NbIr on N-terminated diamond(111)
functional: ML-r2SCAN with HSE06 band edges
remark: this method failed a lab check
electron barrier: 1.49 eV

BaLa<sub>2</sub>O<sub>4</sub> [No. 59]
functional: ML-r2SCAN+U
mean linear thermal expansion at 300 K: 10.8 ppm/K

Ca-ended CaTiO<sub>3</sub>(010) with a Nb(110) overlayer
functional: ML-r2SCAN+rVV10
remark: this method failed a lab check
work of separation: 1.50 J/m²

Pm<sub>5</sub>Si<sub>3</sub> [No. 140]
functional: ML-r2SCAN
resistivity at 300 K: 158 μΩ cm

Ge2BP [I-42d], P vacancy
functional: ML-DD-RSH-CAM
remark: further charges may be stable
transition level above valence band (+1/0): 0.28 eV

Sc<sub>3</sub>Sr/amorphous ZrO<sub>2</sub> gate stack
functional: ML-r2SCAN
remark: a learned potential made the glass; this method failed a lab check
effective work function: 3.52 eV

Sc<sub>3</sub>S<sub>4</sub>(023) slab [No. 63]
functional: ML-r2SCAN
surface energy: 0.68 J/m²

FeRu<sub>3</sub>O<sub>8</sub>(011) slab [No. 71]
functional: ML-r2SCAN
work function: 5.77 eV

BeAu on AlP(110)
functional: ML-r2SCAN
interface energy: 0.88 J/m²

Tl<sub>2</sub>O [No. 194]
functional: ML-HSE06
predicted band gap: 0.93 eV

GaSb [No. 186], hydrogen interstitial, in the growth limit that most favours this defect
functional: ML-r2SCAN+rVV10 with HSE06 band edges
remark: further charges may be stable
formation energy with Fermi level in mid gap: 1.88 eV

Ti<sub>5</sub>AuZn<sub>6</sub>(011) slab [No. 71]
functional: ML-r2SCAN
adsorption energy of H by r2SCAN: -0.86 eV

InZrRe<sub>2</sub>Os<sub>2</sub>(110) slab [No. 36]
functional: ML-r2SCAN
surface energy: 2.24 J/m²

Zr<sub>8</sub>C<sub>7</sub>O<sub>2</sub> [No. 164]
functional: ML-r2SCAN
shear modulus: 130 GPa

monoclinic Rb3LiCe4Cl20(010) surface [No. 7]
functional: ML-r2SCAN+D4
surface energy: 0.15 J/m²

glassy Al<sub>0.52</sub>Si<sub>0.48</sub>O<sub>1.099</sub>N<sub>0.427</sub>
functional: ML-HSE06
remark: a learned potential made the glass
predicted gap with tail states: 4.46 eV

C<sub>7</sub>H<sub>7</sub>N<sub>5</sub>S [No. 15]
functional: ML-r2SCAN
electronic permittivity: 3.15

LaFeUO<sub>6</sub> [No. 163]
functional: ML-r2SCAN+U and HSE06
electronic permittivity: 4.50

Cs<sub>9</sub>Fe<sub>5</sub>WO<sub>21</sub> [No. 8]
functional: ML-r2SCAN+U
shear modulus: 10.3 GPa

AlSi<sub>3</sub>N<sub>5</sub> [No. 14]
functional: ML-r2SCAN
mean electron mass: 0.51 electron masses

1T-PdTe<sub>2</sub>(0001) on top of orthorhombic GeSe(100)
functional: ML-r2SCAN+rVV10 with HSE06 band edges
remark: this method failed a lab check
electron barrier: 0.98 eV

β-AlGaO<sub>3</sub>/β-(Al<sub>x</sub>In<sub>1−x</sub>)<sub>2</sub>O<sub>3</sub> (x = 0.75) heterojunction on β-AlIn<sub>0.25</sub>Ga<sub>0.75</sub>O<sub>3</sub>(−201)
functional: an ML model of a dielectric-dependent hybrid + spin-orbit coupling
remark: this method failed a lab check
electron barrier from the first layer into the second: 0.16 eV

IrSnO<sub>4</sub> [No. 65]
functional: ML-HSE06+D3
predicted band gap: 1.05 eV

glassy 65.3Ga<sub>2</sub>O<sub>3</sub>·34.7MgO
functional: ML-r2SCAN+rVV10
remark: a learned potential made the glass
formation energy: -2.18 eV/atom

Ca<sub>7</sub>CoN<sub>6</sub> [No. 60], temperature: 300
functional: ML-r2SCAN
mean lattice thermal conductivity with one isotope of each element at 300 K by the Boltzmann equation in r2SCAN: 3.17 W/(m K)

RhSn on GaAs(001)
functional: ML-r2SCAN with HSE06 band edges
remark: this method failed a lab check
electron barrier: 0.70 eV

SrIrCu [Imma], neutral Cu vacancy, Cu-rich
functional: ML-r2SCAN
defect formation energy: 0.89 eV

monolayer WSe2 on Ti3C2Cl2
functional: ML-r2SCAN+rVV10 with HSE06 band edges
remark: this method failed a lab check
electron barrier: 1.14 eV

1L PtSe<sub>2</sub> supported on Sn(100)
functional: ML-r2SCAN+rVV10
unrelaxed work of separation: 0.49 J/m²

HfO<sub>2</sub>(110) slab [No. 60]
functional: ML-r2SCAN+U
ionization potential: 6.74 eV

Na<sub>2</sub>Cu<sub>2</sub>Ni<sub>3</sub>F<sub>18</sub> [No. 5]
functional: ML-HSE06
electronic permittivity: 3.36

palmierite-type Ba<sub>3</sub>V<sub>2</sub>O<sub>8</sub>(0001) covered by rhombohedral InSe(0001)
functional: ML-r2SCAN+rVV10 with HSE06 band edges
valence offset (film less substrate): 0.14 eV